{"formula": "amorphous Al43Si36Ta15B6 oxide", "xc": "ML-r2SCAN+rVV10", "remark": "a learned potential made the glass", "formation energy relative to the pure elements [eV per atom]": -3.0}
{"formula": "amorphous Fe79B14Hf7", "xc": "ML-r2SCAN", "remark": "a learned potential made the glass", "formation energy relative to the pure elements [eV per atom]": 0.0}
{"formula": "non-crystalline Bi2O3-SiO2-Li2O (molar ratio 37.8:51.9:10.4)", "xc": "ML-r2SCAN+rVV10", "remark": "a learned potential made the glass", "formation energy relative to the pure elements [eV per atom]": -2.1}
{"formula": "a-Mg63Sb24As13", "xc": "ML-r2SCAN+rVV10", "remark": "a learned potential made the glass", "formation energy relative to the pure elements [eV per atom]": -0.3}
{"formula": "non-crystalline Se56P25Si19", "xc": "ML-r2SCAN+rVV10", "remark": "a learned potential made the glass", "formation energy relative to the pure elements [eV per atom]": -0.2}
{"formula": "non-crystalline Se59Hf25P10In6", "xc": "ML-r2SCAN+rVV10", "remark": "a learned potential made the glass", "formation energy relative to the pure elements [eV per atom]": -1.1}
{"formula": "non-crystalline Nb2O5-La2O3-SiO2-Al2O3 (molar ratio 29.3:19.5:37.4:13.8)", "xc": "ML-r2SCAN+rVV10", "remark": "a learned potential made the glass", "formation energy relative to the pure elements [eV per atom]": -3.2}
{"formula": "non-crystalline Nb2O5-TiO2 (molar ratio 44.9:55.1)", "xc": "ML-r2SCAN+rVV10", "remark": "a learned potential made the glass", "formation energy relative to the pure elements [eV per atom]": -3.0}
{"formula": "non-crystalline Si0.88Ti0.12O1.61N0.26", "xc": "ML-r2SCAN+rVV10", "remark": "a learned potential made the glass", "formation energy relative to the pure elements [eV per atom]": -2.7}
{"formula": "amorphous Sr78Y22 oxynitride with 8% N", "xc": "ML-r2SCAN+rVV10", "remark": "a learned potential made the glass", "formation energy relative to the pure elements [eV per atom]": -2.9}
{"formula": "amorphous Si58Zr19B13Ni10 oxide", "xc": "ML-r2SCAN+rVV10", "remark": "a learned potential made the glass", "formation energy relative to the pure elements [eV per atom]": -3.0}
{"formula": "non-crystalline Se54In34S12", "xc": "ML-r2SCAN+rVV10", "remark": "a learned potential made the glass", "formation energy relative to the pure elements [eV per atom]": -0.5}